Calculated results with some random noise added

[approximate HSE06 hybrid DFT] gallium mononitride, tin substitutional on gallium adjacent to interstitial nitrogen (Sn_Ga–N_i): pairing energy for (Sn_Ga-N_i) (q = +1) from Sn_Ga (q = +1) + N_i (q = 0) (> 0 is attractive) = -0.39 eV